Learned estimates of DFT results for real and hypothetical materials (not calculations)

When La₅Y(0 2 1) surface in Cmcm is calculated with ML-LDA, the work function is 3.17 eV.
We ran ML-r2SCAN+rVV10 on NaCdBBi₂(0 0 1) surface in P2/m and found that its work function is 3.22 eV.
When the (10-12) surface of MoAl4C3 in P3m1 is calculated with ML-r2SCAN, the work function is 4.12 eV.
When Sc₅Ga₄(2 0 1) surface in Cmce is calculated with ML-r2SCAN, the work function is 3.76 eV.
We ran ML-r2SCAN on BaIn₄Sn₃(0 0 1) surface in P4/mmm and found that its work function is 3.32 eV.
We ran ML-r2SCAN on Mg₃Sn(1 0 1) surface in I4/mmm and found that its work function is 3.65 eV.
We ran ML-r2SCAN on Y₃Nb₂Ge₃(0001) surface in P6₃/mcm and found that its work function is 3.17 eV.
When Ti₄CuAu₃(0 1 0) surface in Pmm2 is calculated with ML-r2SCAN, the work function is 4.34 eV.
We ran ML-r2SCAN on Sr₂Cu₃Ga(0 1 2) surface in Fmmm and found that its work function is 3.02 eV.
When V₃Co₂Ir₉Ru₆(1 1 0) surface in P1 is calculated with ML-r2SCAN, the work function is 4.73 eV.
We ran ML-r2SCAN on Hf₂ZrGaN(1 3 0) surface in Cmcm and found that its work function is 3.90 eV.
When VGe₂(0 1 1) surface in Cmcm is calculated with ML-LDA, the work function is 4.66 eV.
We ran ML-r2SCAN on Mo₄Co₃In₂(1 0 7) surface in I4/mmm and found that its work function is 4.48 eV.
When the (210) surface of Hf3TlC in Pm-3m is calculated with ML-r2SCAN+rVV10, the work function is 3.83 eV.
When Ni₂CuZn(0001) surface in P3m1 is calculated with ML-r2SCAN, the work function is 4.75 eV.
When the (010) surface of PtCoAl12 in P21/c is calculated with ML-r2SCAN, the work function is 4.29 eV.
When Al₂OsZn(213̄1) surface in R3̄c is calculated with ML-r2SCAN+rVV10, the work function is 4.41 eV.
When NaYSc₂Te₄(101̄4) surface in R3̄m is calculated with ML-r2SCAN, the work function is 3.24 eV.
We ran ML-LDA on the (104) surface of Sc3Ir4Zn in P4/mmm and found that its work function is 4.59 eV.
We ran ML-r2SCAN on CaZn₂GaGe(0 1 0) surface in Imm2 and found that its work function is 3.94 eV.
We ran ML-r2SCAN on the (010) surface of ZrSc in Cmcm and found that its work function is 3.36 eV.
We ran ML-r2SCAN on the (0001) surface of Mn2Bi3 in R-3c and found that its work function is 4.15 eV.
When Pt₂Sn(1 0 1) surface in Pnma is calculated with ML-r2SCAN, the work function is 4.88 eV.
When Hf₃Ru₄Ga₁₃(1 1 0) surface in Pm3̄n is calculated with ML-r2SCAN, the work function is 4.28 eV.